Machine-learning estimates, not calculations

Crystal & Symmetry & Case & Functional & Remark & Result \\
\hline
crystalline InGaZnO4, with Ga and Zn ordered in rows & - & B on the Zn site paired with interstitial Be & ML-HSE06 & - & binding energy (positive if they attract) (B_Zn(+1) + Be_i(+2) + 2 e⁻ → B_Zn–Be_i(+1)) 0.09 eV \\
CaF2 & Fm-3m & Ga on interstitial sites [+3], fluorite-type & ML-estimated r2SCAN & - & migration barrier 1.84 eV \\
HfZrO4 & Pc & Al_Zr-Sb_Zr pair, an ordered alloy & ML-estimated HSE06 & - & binding energy (attraction positive) for Al_Zr(-1) + Sb_Zr(-1) → Al_Zr–Sb_Zr(-2) 0.16 eV \\
Rh & - & Ge_Rh–V_Rh pair, fcc & ML-estimated r2SCAN & - & migration enthalpy 1.64 eV \\
monoclinic ZrO2 & P21/c & Hf at a Zr site next to a Mn_i interstitial & ML-predicted HSE06 & shallow levels aren't counted & transition level above valence band (+1/0) 3.47 eV \\
bixbyite In2O3 & - & P_In-Si_O pair & estimated HSE06 & - & binding energy (positive if they attract) (P_In(+2) + Si_O(+6) → P_In–Si_O(+8)) -1.1 eV \\
WS2 & P63/mmc & migration of interstitial Ge, bulk 2H, charge +2 & estimated r2SCAN & - & diffusion barrier 1.27 eV \\
beta-Si3N4 & - & nearest-neighbor pair of a Mn_i interstitial and a hydrogen interstitial & ML-predicted HSE06 & - & binding energy (positive if they attract) (Fermi level at the valence band's top) -1.43 eV \\
orthorhombic Si2N2O & - & Ti_Si-V_N complex & estimated HSE06 & - & association energy for Ti_Si(0) + v_N(+1) → Ti_Si–v_N(+1) 1.05 eV \\
rhombohedral LaAlO3 & R-3c & single Mn atom replacing Al paired with Y at a site normally held by Al at nearest-neighbour distance & ML-estimated HSE06 & - & binding energy (positive if they attract) (Mn_Al(+2) + Y_Al(0) → Mn_Al–Y_Al(+2)) 0.17 eV \\
C54 TiSi2 & - & vacancy-assisted Ru on Si sites (with V_Si) & ML-r2SCAN & - & migration barrier 1.46 eV \\
alpha-quartz SiO2 & - & single B atom replacing Si immediately neighbouring a single Hf atom replacing Si & ML-predicted HSE06 & - & charge-conserving binding energy for B_Si(+1) + Hf_Si(0) → B_Si–Hf_Si(+1) 0.59 eV \\
SiGe, ordered as zinc blende (the real alloy is random) & - & Ru on Ge's site next to S on Ge's site & ML-HSE06 & - & energy released by the reaction Ru_Ge(0) + S_Ge(+1) → Ru_Ge–S_Ge(+1) 0.61 eV \\
4H-SiC & - & single Co interstitial immediately neighbouring B substituting for Si & estimated HSE06 & shallow levels aren't counted & energy of the +1/0 transition above the valence band top 1.38 eV \\
zinc-blende InP & - & Ba_In substitutional defect next to the Se_P substitutional defect & estimated HSE06 & - & binding energy (positive if they attract) (Ba_In(0) + Se_P(+1) → Ba_In–Se_P(+1)) 0.28 eV \\
B3 AlAs & - & 1NN complex of interstitial Cu with one Ga atom in place of a host Al atom & ML-estimated HSE06 & shallow levels aren't counted & energy of the +1/-1 transition below the conduction band bottom 0.15 eV \\
cuprite Cu2O & - & one Mg atom in place of a host Cu atom as a nearest neighbour of one W atom in place of a host Cu atom & ML-predicted HSE06 & - & energy gain upon Mg_Cu(+1) + W_Cu(+1) → Mg_Cu–W_Cu(+2) -0.29 eV \\
silicon & - & Al substituting for Si and the Zn_Si substitutional defect on neighbouring sites & estimated HSE06 & - & equilibrium binding energy at mid-gap 0.63 eV \\
wurtzite GaN & P63mc & P on N's site next to Ti on Ga's site & ML-predicted HSE06 & - & binding energy (Fermi level at the valence band's top) -0.08 eV \\
TiO2 & I41/amd & interstitial Mn diffusion, anatase, charge 0 & surrogate r2SCAN & - & migration barrier 0.99 eV \\
diamond & - & B_C-V_C complex & surrogate HSE06 & - & complex binding energy for total charge -2 1.28 eV \\
La2O3 & - & Br_i in charge state +1, hexagonal & ML-estimated HSE06 & - & activation energy for migration 1.22 eV \\
MgO & Fm-3m & Cu migration by the interstitial mechanism, rock-salt, charge -1 & ML-estimated HSE06 & - & rate-limiting migration barrier 0.81 eV \\
GaP & - & Mo in interstitial configuration in charge state 0, zinc-blende & ML-r2SCAN & - & kinetic barrier to long-range diffusion 1.1 eV \\
cubic BAs & F-43m & Cd on B's site next to F on As's site & ML-HSE06 & shallow levels aren't counted & +1/0 ionization level above the VBM 0.75 eV \\
zinc-blende GaAs & - & nearest-neighbour pair of one As atom in place of a host Ga atom and the Ga vacancy & surrogate HSE06 & shallow levels aren't counted & transition level below conduction band (0/-1) 0.97 eV \\
fluorite CeO2 & - & Mg-on-Ce substitution and substitutional K on the Ce site side by side & estimated HSE06 & shallow levels aren't counted & ε(-2/-3) above the valence band maximum 1.36 eV \\
HfO2 & Pca21 & nearest-neighbour configuration of one Ti atom in place of a host Hf atom and As on the O sublattice & surrogate HSE06 & - & binding energy of the complex formed via As_O(-1) + Ti_Hf(0) → As_O–Ti_Hf(-1) 0.79 eV \\
α-Al2O3 & - & Fe_Al-Si_Al complex & surrogate HSE06 & - & fixed-charge binding energy (q = +3) -0.83 eV \\
MoS2 & P63/mmc & interstitial tungsten diffusion, bulk 2H, charge +1 & ML-estimated r2SCAN & - & long-range migration barrier 1.43 eV \\
zinc-blende ZnSe & - & nearest-neighbour pair of Ba occupying one Zn site and N at a site normally held by Se & ML-predicted HSE06 & - & charge-neutral pair binding energy 0.5 eV \\
Y2O3 & Ia-3 & Co interstitial in charge state -1, bixbyite & ML-r2SCAN & - & energy barrier for diffusion (excluding formation) 1.17 eV \\